ML-r2SCAN+rVV10 gives amorphous Al49Sr37Hf14 oxynitride with 13% N (remark: a learned potential made the glass) a formation energy per atom of -3.05 eV per atom.
ML-r2SCAN+rVV10 gives amorphous Si61Hf39 oxide (remark: a learned potential made the glass) a formation energy per atom of -3.21 eV per atom.
ML-r2SCAN+rVV10 predicts that amorphous silicon aluminum hafnium oxynitride (Si0.55Al0.28Hf0.17O1.218N0.428) (remark: a learned potential made the glass) has a formation energy per atom of -2.59 eV per atom.
ML-r2SCAN+rVV10 gives a-Se0.33Sn0.28Te0.21P0.18 (remark: a learned potential made the glass) a formation energy per atom of -0.11 eV per atom.
ML-r2SCAN+rVV10 gives a-Sn0.45Nb0.28W0.27O2.41 (remark: a learned potential made the glass) a formation energy per atom of -2.18 eV per atom.
ML-DFT (r2SCAN) gives amorphous P58Ni21Zr15B6 (remark: a learned potential made the glass) a formation energy per atom of -0.50 eV per atom.
ML-DFT (r2SCAN) gives Ca0.76B0.18Zr0.06 metallic glass (remark: a learned potential made the glass) a formation energy per atom of 0.01 eV per atom.
ML-DFT (r2SCAN) gives Co0.52Fe0.31B0.11Ta0.06 metallic glass (remark: a learned potential made the glass) a formation energy per atom of 0.04 eV per atom.
ML-r2SCAN+rVV10 predicts that a-Ge0.45S0.41Hf0.14 (remark: a learned potential made the glass) has a formation energy per atom of -0.42 eV per atom.
ML-r2SCAN+rVV10 gives a-P0.5Hf0.39Al0.11O2.19 (remark: a learned potential made the glass) a formation energy per atom of -3.01 eV per atom.
ML-r2SCAN+rVV10 gives a-Zn0.58Ga0.24Al0.12Zr0.06O1.24 (remark: a learned potential made the glass) a formation energy per atom of -2.05 eV per atom.
ML-r2SCAN+rVV10 predicts that a-Ni0.67H0.33 (density 2.136 g/cm³) (remark: a learned potential made the glass) has a formation energy per atom of 0.17 eV per atom.
ML-r2SCAN+rVV10 predicts that a-In0.53Se0.36S0.11 (remark: a learned potential made the glass) has a formation energy per atom of -0.48 eV per atom.
ML-r2SCAN+rVV10 predicts that amorphous Si82Rb18 oxide (remark: a learned potential made the glass) has a formation energy per atom of -2.93 eV per atom.
ML-DFT (r2SCAN) gives Fe0.62B0.2Sc0.13Ga0.05 metallic glass (remark: a learned potential made the glass) a formation energy per atom of -0.05 eV per atom.
ML-r2SCAN+rVV10 gives amorphous Si65La25B10 oxide (remark: a learned potential made the glass) a formation energy per atom of -3.14 eV per atom.
ML-r2SCAN+rVV10 gives a-Al0.62Hf0.21Zr0.17O1.69 (remark: a learned potential made the glass) a formation energy per atom of -3.42 eV per atom.
ML-r2SCAN+rVV10 gives a-Al0.68Sr0.24Hf0.08O1.42 (remark: a learned potential made the glass) a formation energy per atom of -3.31 eV per atom.
ML-DFT (r2SCAN) predicts that a-Si0.59B0.23Hf0.18 (remark: a learned potential made the glass) has a formation energy per atom of 0.01 eV per atom.
ML-r2SCAN+rVV10 predicts that a-C-Si (24 at.% Si, balance C, density 2.605 g/cm³) (remark: a learned potential made the glass) has a formation energy per atom of 0.53 eV per atom.
ML-r2SCAN+rVV10 gives a-B0.4P0.32Al0.19Li0.09O1.73 (remark: a learned potential made the glass) a formation energy per atom of -2.61 eV per atom.
ML-r2SCAN+rVV10 gives a-Si0.73Zn0.15Li0.12O1.67 (remark: a learned potential made the glass) a formation energy per atom of -2.76 eV per atom.
ML-r2SCAN+rVV10 gives amorphous zinc tin oxide (Sn/(Zn+Sn) = 0.12) (remark: a learned potential made the glass) a formation energy per atom of -1.58 eV per atom.
ML-r2SCAN+rVV10 gives a-Te0.65Ge0.21Ga0.14 (remark: a learned potential made the glass) a formation energy per atom of -0.06 eV per atom.
ML-r2SCAN+rVV10 gives a-Ti0.49Zn0.24Ba0.19Ta0.08O1.61 (remark: a learned potential made the glass) a formation energy per atom of -3.02 eV per atom.
ML-r2SCAN+rVV10 gives a-La0.83Ti0.17Ox (remark: a learned potential made the glass) a formation energy per atom of -3.67 eV per atom.
ML-DFT (r2SCAN) predicts that Al0.66Zn0.18Si0.16 metallic glass (remark: a learned potential made the glass) has a formation energy per atom of 0.07 eV per atom.
ML-r2SCAN+rVV10 gives amorphous Si78Al22 oxynitride with 45% N (remark: a learned potential made the glass) a formation energy per atom of -2.06 eV per atom.
ML-r2SCAN+rVV10 predicts that a-Y0.7Hf0.3O1.65 (remark: a learned potential made the glass) has a formation energy per atom of -3.77 eV per atom.
ML-r2SCAN+rVV10 predicts that amorphous Si47B26Hf27 oxide (remark: a learned potential made the glass) has a formation energy per atom of -3.04 eV per atom.
ML-r2SCAN+rVV10 gives a-Te0.77Sb0.13Al0.1 (remark: a learned potential made the glass) a formation energy per atom of -0.04 eV per atom.
ML-DFT (r2SCAN) predicts that K0.47W0.33Ta0.2 metallic glass (remark: a learned potential made the glass) has a formation energy per atom of 0.20 eV per atom.